Crystal & Space group & Functional & Ionic dielectric constant ε$_{ion}$ \\
\hline
RaCa$_3$Mg$_2$O$_6$ & Cm, No. 8 & ML-r²SCAN and HSE06 & 13.6 \\